Estimates, from a fitted model

Recall that the ML-estimated fundamental gap of Ca$_{0.75}$Sr$_{0.25}$SiO$_3$ is 7.53 eV.

Using the cesium rubidium fluoride Cs$_{0.7}$Rb$_{0.3}$F? Its ML-estimated E_g is 9.79 eV.

The ML-estimated refractive index n of IF is on the order of 2.15.

The ML-estimated average volume per atom of TbBa$_2$IO$_6$ is 15.97 Å³.

The ML-estimated stiffness coefficient C11 characteristic of N$_{3.04}$Si$_{0.88}$Ta$_{0.02}$V$_{0.06}$ is 80 GPa.

- NdIn4Au: ML-estimated elastic constant C12 ~ 54 gigapascals

In what follows, the ML-estimated atomic volume of the barium scandium hafnium nitride BaScHf$_4$N$_7$ is taken as 13.3 Å³.

yeah the manganese iron nickel oxide MnFe$_2$NiO$_6$ has an ML-estimated band gap E_g of 1.92 eV

AsCoW exhibits an ML-estimated longitudinal wave velocity of 5.3 km·s⁻¹.

Moreover, Li$_2$Cd$_{13}$Si$_3$SnSe$_{22}$ has an ML-estimated band gap of 2.18 eV.

Caption: NaBr$_{0.2}$Cl$_{0.8}$ unit cell. ML-estimated thermal conductivity: 1.8 W/m·K.

Under ambient conditions, MgBa$_3$Ge$_2$O$_8$ has an ML-estimated Youngs modulus of 106 GPa.